Approximate values from a learned model for known or invented materials (not simulated directly)

With ML-r²SCAN, we obtain for BeC3Ru4S2(10-1) surface (P21/m) a surface energy per unit area of 0.97 J/m2.